Surrogate-model predictions

Compound & Space group & System & Functional & Result \\
\hline
monoclinic HfO2 & P21/c & La_Hf substitutional defect and a single Te atom replacing O side by side & ML-HSE06 & association energy for La_Hf(-1) + Te_O(+4) → La_Hf–Te_O(+3) 1.62 eV \\
4H-SiC & - & substitutional Cl on the Si site with the Fe_i defect as its nearest neighbour & surrogate HSE06 & binding energy (positive if they attract) (between neutral defects) 1.74 eV \\
sapphire (Al2O3) & - & Ca on Al's site next to Re on Al's site & estimated HSE06 & reaction energy gain for Ca_Al(-1) + Re_Al(0) → Ca_Al–Re_Al(-1) 0.2 eV \\